## a-Al$_{0.48}$Si$_{0.28}$Y$_{0.24}$O$_{1.213}$N$_{0.285}$
an ML model of a learned potential results
density: 3.48 g/cm³

## amorphous Si45Ti45Y10 oxynitride with 11% N
an ML model of a learned potential results
density: 3.42 g/cm³

## a-Ge$_{11}$Si$_7$S$_{82}$ (at.%)
an ML model of a learned potential results
density: 2.02 g/cm³

## a-As$_{14}$Sb$_{20}$Se$_{66}$ (at.%)
an ML model of a learned potential results
density: 4.80 g/cm³

## a-(Ta$_2$O$_5$)$_{0.379}$(SiO$_2$)$_{0.455}$(MgO)$_{0.166}$
an ML model of a learned potential results
density: 5.13 g/cm³

## amorphous Si67Y20La13 oxynitride with 19% N
an ML model of a learned potential results
density: 3.66 g/cm³

## a-Mg$_{0.5}$Si$_{0.5}$O$_{0.797}$N$_{0.468}$
an ML model of a learned potential results
density: 2.81 g/cm³

## a-(La$_2$O$_3$)$_{0.469}$(SiO$_2$)$_{0.438}$(Al$_2$O$_3$)$_{0.094}$
an ML model of a learned potential results
density: 5.03 g/cm³

## a-Si$_{0.46}$Al$_{0.36}$Sr$_{0.18}$O$_{1.193}$N$_{0.298}$
an ML model of a learned potential results
density: 3.06 g/cm³

## amorphous Al54Sr46 oxide
an ML model of a learned potential results
density: 3.66 g/cm³

## a-Si$_{27}$As$_{41}$Te$_{29}$Se$_3$ (at.%)
an ML model of a learned potential results
density: 4.32 g/cm³

## a-Ge$_{16}$Si$_{13}$S$_{71}$ (at.%)
an ML model of a learned potential results
density: 1.97 g/cm³